Estimates, from a fitted model

Meanwhile, the ML-estimated melting point T_m of BiO4 is 902 K.
Lab notebook, p. 12: Zn3Sb2CuO9, ML-estimated highest phonon frequency = 766 cm⁻¹
At room temperature the ML-estimated fundamental gap of Re3P7 is approximately 0.94 eV.
Short answer: ML-estimated bulk modulus of CaIr2In2 is 140 gigapascals.